# Estimates from a network trained on simulations for possibly hypothetical materials

We ran ML-r2SCAN on a neutral O vacancy (V_O) in NH₄BAsO₄F (P2₁3) (O-rich growth conditions) and found that its ΔE_f is 2.4 eV.
We ran ML-r2SCAN on a neutral Mg vacancy in Mg3(SbO4)2 (P-1) (Mg-rich) and found that its ΔE_f is 9.8 eV.
When an AgMg₂GaS₄(102) slab (I-42m) is calculated with ML-r2SCAN+rVV10, the VBM depth below vacuum is 6.0 eV.
When a KNbO₃/PbHfO₃ heterostructure, coherently strained to (001)-oriented Sr₀.₅Pb₀.₅TiO₃ is calculated with an ML model of a dielectric-dependent hybrid + SOC (remark: this method failed a lab check), the conduction band lineup (PbHfO₃ measured from KNbO₃) is 1.0 eV.
When a Mg₉V₁₀Cu₆H₁₀O₄₅(0001) slab (P-3m1) is calculated with ML-r2SCAN, the VBM depth below vacuum is 7.1 eV.
When glassy (SiO₂)₀.₆₁₁(K₂O)₀.₂₀₈(P₂O₅)₀.₁₈₁ is calculated with ML-r2SCAN+rVV10 (remark: a learned potential made the glass), the energy of formation from the elements is -2.7 eV atom⁻¹.
When Cs₂KSrAu₆ (P3m1) is calculated with ML-r2SCAN, the formation enthalpy is -0.4 eV atom⁻¹.
When a MnNi₃Al₂(0001) slab (P-3m1) is calculated with ML-r2SCAN+rVV10, the surface energy γ is 2.3 J/m2.
When Ca₂Sn₂Te₃Se₃ (R3) is calculated with ML-r2SCAN+rVV10, the hole effective mass is 1.2 m_e.
When a film of Au(111) on Ba₂In₂O₅(100) is calculated with ML-r2SCAN+rVV10 with HSE06 band edges (remark: this method failed a lab check), the electron injection barrier is 1.6 eV.
When EuV₇Hg₂Ir₇Pt₄₂ (I4/mmm) is calculated with ML-r2SCAN, the predicted electronic band gap is 0.0 eV.
When amorphous As23Hf77 is calculated with ML-r2SCAN+rVV10 (remark: a learned potential made the glass), the energy of formation from the elements is -0.5 eV atom⁻¹.
We ran ML-r2SCAN+rVV10 on a Cs₂Tl₆As₈Pt₃S₂₀(11-20) slab (P-3) and found that its surface energy γ is 0.3 J/m2.
When amorphous TaNO4 on GaAs is calculated with ML-r2SCAN with hybrid band edges (remark: a learned potential made the glass; this method failed a lab check), the electron injection barrier is 0.9 eV.
When a neutral As vacancy (V_As) in LaPtAs (I4₁md) (As-rich growth conditions) is calculated with ML-r2SCAN, the ΔE_f is 3.1 eV.
When Ca16Ir3Pt4Rh (P3m1) is calculated with ML-r2SCAN, the electron-phonon resistivity at 300 K is 38 micro-ohm cm.